These calculated values have been blurred a little, so none is exact.

The entry for Si dissolved in Pd at 400 K records the approximate r²SCAN Gibbs free energy of grain boundary segregation as about -1.4 eV.
The table lists the approximate HSE06 (2-/3-) triple acceptor level below the conduction band for a Si monovacancy (V_{Si}) in zincblende Si₀.₅Ge₀.₅ (F4̄3m, an ordered alloy) as 0.02 eV.
For the segregation energy E_seg from the bulk for silicon contacted by amorphous Ti₀.₅₀Si₀.₅₀ (sample 3) with P in place of Si at site 1 of plane 4 (4 neighboring Si atoms), the approximate HSE06+SOC value is -0.21 eV.
Density functional theory with approximate HSE06 puts the (2-/4-) transition level above the valence band for Ge on Si's site next to a vacancy of Si in β-Si3N4 (P63/m) (remark: Ge_Si–v_Si(-4) may not be converged; Ge_Si–v_Si can rearrange into a lower defect) at about 3.19 eV.
The table lists the approximate r2SCAN+rVV10 with HSE06 band edges VBO (WS₂ − HfSeS) for a HfSeS/WS₂ van der Waals heterostructure (remark: this method failed a lab check: barrier for holes) as 0.4 eV.
Result for the In₀.₂₅Ga₀.₇₅N/GaN(0001) heterojunction with an interfacial H interstitial (2.85×10¹⁴ per cm²), approximate HSE06 level, interfacial segregation energy relative to bulk In₀.₂₅Ga₀.₇₅N: -0.10 eV.
Here the binding energy of the complex for Fermi energy at mid-gap (positive means attraction) for the complex formed by an Y-on-Hf substitution and a Ca-on-Hf substitution (Y_{Hf}–Ca_{Hf}) in monoclinic HfO₂ is given by approximate HSE06 as about -0.46 eV.
Note on the complex formed by an Al-on-Zn substitution and an Ag-on-Zn substitution (Al_{Zn}–Ag_{Zn}) in sphalerite (ZnS): binding energy of the complex for Ag_{Zn}′ + Al_{Zn}• ⇌ (Ag_{Zn}–Al_{Zn})× (positive means attraction) with approximate HSE06 is 0.66 eV.
Within the approximate HSE06 approximation, the (0/1-) acceptor level above the valence band for Cu on Ga's site next to O on As's site in zinc-blende GaAs (F-43m) takes the value -0.21 eV.
What does approximate PBE0 give for the (2+/1+) double donor level above the valence band of the complex formed by a Si-on-Hf substitution and a Nb-on-Hf substitution (Si_{Hf}–Nb_{Hf}) in monoclinic HfO₂ (P2₁/c)? 0.63 eV.
Within approximate HSE06, the metastable (4+/3+) transition level above the valence band for the complex formed by a C-on-O substitution and a C-on-O substitution (C_{O}–C_{O}) in ordered Hf₀.₅Zr₀.₅O₂ (Pc, an ordered alloy) (remark: a level of C_O–C_O may be missing) comes to 3.04 eV.
In the case of P dissolved in W at 900 K, the Gibbs free energy of grain boundary segregation from approximate r²SCAN is -2.4 eV.
According to approximate r²SCAN, the migration barrier along [0 0 1] for interstitial B (Bᵢ) diffusion in polar orthorhombic HfO₂ (q=+3) equals 1.0 eV.
The short answer is that the approximate HSE06 3D migration barrier for Au migration by the interstitial mechanism in Al2O3 (R-3c, corundum, charge -1) (remark: In r2SCAN a form with the displaced host atom further from the guest, or the host further rearranged, lies up to 0.1 eV below the lowest compact form) is about 1.28 eV.
This section concerns an In2Se3-tet/Bi₂Se₃ van der Waals heterostructure (remark: unreliable, as it has next to no gap), whose CBO (In₂Se₃-tet − Bi₂Se₃) in approximate r2SCAN+rVV10 with HSE06 band edges is 1.72 eV.
